Surrogate-model predictions

With ML-r2SCAN+rVV10, we obtain for cubic MgPd(110)/hexagonal WN(10-10) an ideal work of separation of 1.7 J/m². Calculations on hexagonal TaB2(10-12)/cubic TiRu(110) with ML-r2SCAN+rVV10 yield an ideal work of separation of 4.49 J/m².